ML estimates for materials that may not exist (not calculations).

When Sr22P13Au5 in Fm-3m is calculated with ML-r2SCAN meta-GGA, the average lattice thermal conductivity κL at 300 K without isotope scattering (Boltzmann transport equation, r2SCAN) is 0.9 W/mK.

When a BaBi electrode on a-HfO2 is calculated with ML-r2SCAN meta-GGA (remark: a learned potential made the glass; this method failed a lab check), the effective workfunction Φ_eff is 3.4 eV.

We ran ML-r2SCAN meta-GGA on the TiTa8 (101) surface in I4/mmm and found that its work function Φ is 3.9 eV.

When CuAs2PAu in P2 is calculated with ML-r2SCAN meta-GGA, the bulk modulus K is 84 GPa.